Calculated results with some random noise added

## rutile SnO2, In_Sn-H_i complex
approximate HSE06 results
neutral complex dissociation energy: 2.96 eV

## quartz (SiO2) [P3221], C_Si-Na_i complex
approximate HSE06 results
remark: the host may rearrange around C_Si–Na_i(-1); C_Si–Na_i can rearrange into a lower defect
thermodynamic charge transition level (0/-1) from the valence band: 6.04 eV

## cubic Y2O3 [Ia-3], complex of substitutional fluorine on the oxygen sublattice and a Ge_Y substitution
approximate HSE06 results
remark: some electrons of F_O–Ge_Y(-4) may be the host's own; the host may rearrange around F_O–Ge_Y(-4)
-2/-4 level relative to the VBM: 4.85 eV

## beta-Ga2O3 [C2/m], Zn on the Ga site beside Ca substituting for Ga
approximate HSE06 results
binding energy (positive if they attract) (Ca_Ga(-1) + Zn_Ga(-1) → Ca_Ga–Zn_Ga(-2)): -0.15 eV

## silicon, As on Si's site next to B on Si's site
approximate HSE06 results
complex binding energy for total charge 0: 0.47 eV

## alpha-Al2O3 [R-3c], Hf substituting for Al in the first coordination shell of a single Y atom replacing Al
approximate HSE06 results
energy released by the reaction Hf_Al(+1) + Y_Al(0) → Hf_Al–Y_Al(+1): 0.37 eV

## HfO2 [Pca21], C substituting for O paired with substitutional Y on the Hf sublattice
approximate HSE06 results
binding energy (positive if they attract) (C_O(-2) + Y_Hf(-1) → C_O–Y_Hf(-3)): -1.01 eV

## cubic diamond (C), Be atom occupying a C site beside substitutional Be on the C sublattice
approximate HSE06 results
binding energy with the Fermi level at the valence band's top: 3.35 eV